Values estimated by a neural network for materials that may not exist:

Compound & Method & Remark & W$_{sep}$ [J/m²] \\
\hline
I4/mmm In(001) on F-43m InP(110), fit 2 & ML-r2SCAN+rVV10 & this method failed a lab check & 0.8 \\
hexagonal V$_{2}$AlC(0001)/cubic TiW(100) [bcc (100)] & ML-r2SCAN+rVV10 & this method failed a lab check & 4.5 \\
hexagonal ZnS(0001)B [4H polytype]/B1 CaPo(100) & ML-r2SCAN+rVV10 & this method failed a lab check & 0.6 \\
tetragonal Bi$_{2}$OS$_{2}$(001)/orthorhombic Pb$_{3}$O$_{4}$(110) & ML-r2SCAN+rVV10 & this method failed a lab check & 0.3 \\
tetragonal AlGaAs$_{2}$(100) [zincblende (110)]/pyroxene-type BiGaO$_{3}$(001) & ML-r2SCAN+rVV10 & this method failed a lab check & 1.4 \\
I4/mmm Pa(110) on Fd-3m Ge(110), fit 2 & ML-r2SCAN+rVV10 & this method failed a lab check & 2.7 \\
rhombohedral Ni$_{3}$Se$_{2}$(10$\bar{1}$1)/tetragonal Sr$_{4}$P$_{2}$O(001) & ML-r2SCAN+rVV10 & this method failed a lab check & 1.0 \\
Pnma Ru4Si3(010) on Fm-3m Ir2P(110) & ML-r2SCAN+rVV10 & this method failed a lab check & 4.1 \\
L12 NbRh$_{3}$(100)/hexagonal Cr$_{2}$AlC(0001) & ML-r2SCAN+rVV10 & this method failed a lab check & 5.7 \\
cubic YPd$_{3}$(110)/4H SiC(10$\bar{1}$0), lattice match 2 & ML-r2SCAN+rVV10 & this method failed a lab check & 3.4 \\
monoclinic Pt$_{6}$Si$_{5}$(001)/SiC(110) (F$\bar{4}$3m) & ML-r2SCAN+rVV10 & this method failed a lab check & 3.2 \\
α-Al(100)/orthorhombic Sc$_{2}$S$_{3}$(001) & ML-r2SCAN+rVV10 & this method failed a lab check & 0.7 \\
P63/mmc Ti2GaN(0001) on Fm-3m Li3Sb(100) & ML-r2SCAN+rVV10 & this method failed a lab check & 1.8 \\
SiO$_{2}$(110) (I$\bar{4}$2d)/cubic SrO(100) & ML-r2SCAN+rVV10 & this method failed a lab check & 1.9 \\
rock-salt lithium fluoride (100)/tetragonal potassium tetrachloroplatinate (111) interface & ML-r2SCAN+rVV10 & this method failed a lab check & 0.2 \\
Pnma BeAl2O4(101) on P-1 HfZrO4(001) [baddeleyite (001)] & ML-r2SCAN+rVV10 & this method failed a lab check & 2.2 \\
hexagonal MnSb(10$\bar{1}$0)/monoclinic As$_{2}$Te$_{3}$(201) & ML-r2SCAN+rVV10 & this method failed a lab check & 0.5 \\
trigonal Mg$_{3}$Sb$_{2}$(0001)/tetragonal Sr$_{4}$As$_{2}$O(001) & ML-r2SCAN+rVV10 & this method failed a lab check & 1.0 \\
cubic Pd$_{3}$Sn(100)/rock-salt NiO(100) & ML-r2SCAN+rVV10 & this method failed a lab check & 1.7 \\
hexagonal Nb$_{2}$GaC(0001)/cubic LaPt$_{2}$(100), lattice match 2 & ML-r2SCAN+rVV10 & this method failed a lab check & 3.7 \\
I-42d ZnCN2(110) on P63/mmc MnSb(10-10) & ML-r2SCAN+rVV10 & this method failed a lab check & 0.6 \\
Pm-3m CoAl(110) on R-3m NaInSe2(11-20) & ML-r2SCAN+rVV10 & this method failed a lab check & 1.5 \\
rhombohedral RbDyS$_{2}$(0001)/orthorhombic GdAlO$_{3}$(110) & ML-r2SCAN+rVV10 & this method failed a lab check & 0.4 \\
Pm-3m NdZn(110) on Pm-3m KZnF3(100) & ML-r2SCAN+rVV10 & this method failed a lab check & 2.0 \\
α-Ti$_{3}$AlC$_{2}$(0001)/tetragonal CuInSe$_{2}$(110) & ML-r2SCAN+rVV10 & this method failed a lab check & 2.9 \\
P4mm PbTiO3(100) on R3m InGaZnO4(11-20) & ML-r2SCAN+rVV10 & this method failed a lab check & 1.7 \\
L12 ScRh$_{3}$(110)/tetragonal Pt$_{2}$Ge(100), lattice match 2 & ML-r2SCAN+rVV10 & this method failed a lab check & 4.0 \\
face-centered cubic Pt(111)/hexagonal Hf(10$\bar{1}$0) & ML-r2SCAN+rVV10 & this method failed a lab check & 6.1 \\
trigonal SnSe$_{2}$(0001)/tetragonal Ca$_{4}$As$_{2}$O(001) & ML-r2SCAN+rVV10 & this method failed a lab check & 0.7 \\
rhombohedral ZnTiO$_{3}$(0001)/α-W(110) & ML-r2SCAN+rVV10 & this method failed a lab check & 1.8 \\
F-43m CuBr(110) on Pbam Bi2Al4O9(100) & ML-r2SCAN+rVV10 & this method failed a lab check & 0.5 \\
R-3c Al2O3(01-12) on R3m BaTiO3(11-20) & ML-r2SCAN+rVV10 & this method failed a lab check & 1.5 \\